These calculated values have been blurred a little, so none is exact.

Going by approximate r²SCAN, the energy relative to the main interface site (in place of Al, in the interior of In0.5Al0.5P) for an interfacial Mn impurity occupying the Al, Ga or In site in the In0.5Al0.5P-on-In0.5Ga0.5P(001) heterostructure (2D concentration of 1.55×10¹⁴ atoms per cm²) should be 0.13 eV.
We consider diffusion of the Fe(Al)-V(Al) complex in aluminum oxide (Al2O3) (C2/m, monoclinic, θ-phase, triply negative, unpaired electrons: 5), for which the approximate r²SCAN top of the highest hop in which the guest moves is 1.90 eV.
The migration barrier (in all three dimensions) that approximate r²SCAN assigns to Co migration by the interstitial mechanism in Cu2O (Pn-3m, cuprite, charge 0, unpaired electrons: 3) (remark: The search reached its limit of time before it had tried every likely hop, so a lower path is likelier than usual; Not every hop of the path was converged in the final supercell) is about 1.17 eV.
For a complex of a zirconium-site vacancy and an oxygen-site vacancy (V(Zr)–V(O)) in baddeleyite (zirconium dioxide) (remark: the host may rearrange around v_O–v_Zr(0)), we find the approximate PBE0 transition level above valence band (0/-2) to be about 2.49 eV.
System: Te in place of As at the interface of In0.5Al0.5As on In0.5Ga0.5As(001) (1.44×10¹⁴ per cm²); functional: approximate r²SCAN; segregation energy (from the interior of In0.5Al0.5As): about -0.3 eV.
Based on approximate r²SCAN, the top of the highest hop in which the guest moves for diffusion of the Si(Ir)-V(Ir) complex in iridium (Ir) is estimated at 0.2 eV.
For Si on Ga's site next to a vacancy of Ga in zinc-blende GaP (F-43m) (remark: Si_Ga–v_Ga can rearrange into a lower defect; v_Ga can rearrange into a lower defect), we find the approximate HSE binding energy (positive if they attract) (between neutral defects) to be 2.28 eV.
For the Hg0.6875Mg0.3125S/Zn0.8125Mg0.1875S0.4375Te0.5625 interface, (001) orientation, at the in-plane lattice constant of MgS0.875Te0.125, approximate HSE06 + spin-orbit coupling gives the electron barrier from the first layer into the second as about 1.22 eV.
Here the unrelaxed work of separation for the Ta3Tc–a-Al2O3 interface (remark: a learned potential made the glass) is given by approximate r²SCAN as about 3.01 J/m².
